| Compound | Space group | Case | Functional | Result |
|---|---|---|---|---|
| Co3Cd3In4(10-1) surface | No. 15 | - | ML-r²SCAN | surface energy γ 0.80 J/m^2 |
| CuScTi2N4(0001) surface | No. 164 | from the bulk band edges | ML-HSE | VBM depth below vacuum 4.35 eV |